Properties predicted by machine learning for materials that may not exist:

## junction between Si0.40625Ge0.53125Sn0.0625 and Zn0.875Mg0.125S0.5Se0.5, (110) orientation, at the in-plane lattice constant of Ge
ML-HSE06 + SOC results
remark: this method failed a lab check
electron barrier from the first layer into the second: 0.08 eV